Estimated by a model fitted to DFT

Task: estimate the surrogate HSE result for a vacant oxygen site complexed with the nickel interstitial (Va_O–Ni_i) in baddeleyite-type hafnium dioxide.
Answer: binding energy E_b (energy cost of separating the pair) for neutral defects 1.09 eV